# Approximate values from a learned model

We ran ML-r²SCAN on the (01-13) face of Cs2H (P-3m1, No. 164) and found that its vacuum work function is 1.78 eV.

We ran ML-r²SCAN on Sc6Ni2Li5Al16 (I4/mmm, No. 139) and found that its bulk modulus K is 80 GPa.

We ran ML-r²SCAN on the (101) surface of La2Be2SiO7 (Cm) (from the bulk band edges) and found that its ionization energy is 6.36 eV.

When SrHf6Te3O20 (P21, No. 4) is calculated with ML-HSE06, the ε_inf is 4.09.

We ran ML-r²SCAN+rVV10 on AlB2(10-12) (P6/mmm) grown on TiN(100) (Fm-3m) (remark: this method failed a lab check) and found that its work of separation is 1.92 J/m².

We ran ML-r²SCAN on Pt with La in solid solution (600 K) and found that its GB segregation free energy is -1.40 eV.

When Ti2TaC2 (C2/m, No. 12) is calculated with ML-r²SCAN, the bulk modulus K is 211 GPa.

When amorphous Al0.9Ca0.1O1.45 on Si is calculated with ML-r²SCAN with hybrid band edges (remark: a learned potential made the glass; this method failed a lab check), the electron injection barrier is 1.60 eV.

When the Re(0001)/ML GeS junction is calculated with ML-r²SCAN+rVV10, the work of adhesion W_adh for rigid separation is 2.74 J/m².

When a neutral sulfur vacancy defect (VS) in Ca5Sb2S2 (C2/m, No. 12) (S-rich) is calculated with ML-r²SCAN+rVV10, the E_f is 5.14 eV.

We ran ML-r²SCAN with HSE06 band edges on scandium replacing calcium (ScCa) in SrCaZnP2 (Cmc21, No. 36) (remark: further charges may be stable) and found that its (+/0) thermodynamic transition level above the valence band edge is 1.02 eV.

We ran ML-HSE06 on the (11-20) surface of NaBa3SbO6 (R-3c) (from the bulk band edges) and found that its ionization energy is 4.36 eV.

When the β-(Al0.75Ga0.25)2O3/β-AlIn0.25Ga0.75O3 heterojunction on a (−201) β-Al0.25In0.25Ga1.5O3 substrate is calculated with an ML model of a dielectric-dependent hybrid + SOC (remark: this method failed a lab check), the conduction band lineup (β-AlIn0.25Ga0.75O3 measured from β-Al1.5Ga0.5O3) is -0.52 eV.

When the (113) face of Nd6Cd3Ga4Ni2S20 (P-1, No. 2) is calculated with ML-r²SCAN+rVV10, the E_surf is 0.80 J/m².

When Mg(0001)/rutile-type SnO2(101) is calculated with ML-r²SCAN+rVV10 (remark: this method failed a lab check), the work of separation is 3.31 J/m².

When WNi4 on β-Ga2O3(100) is calculated with ML-r²SCAN, the interface energy is 2.31 J/m².